Estimated by a model fitted to DFT

[ML-predicted HSE06] monoclinic HfO2 (space group P21/c), interstitial Hf next to interstitial N: binding energy (positive if they attract) (Fermi level at the conduction band's bottom) = 0.43 eV